- Zn3Cr9O16 [#155]: ML-r2SCAN+U and HSE06 electronic permittivity 4.5
- Ta4Cr4SiAs2S28 [#12]: ML-r2SCAN meta-GGA electronic permittivity 9
- LiCuP2N4 [#82]: ML-r2SCAN meta-GGA electronic permittivity 5.1
- LuSc4Ag3Au2Se10 [#14]: ML-r2SCAN and r2SCAN+rVV10 electronic permittivity 9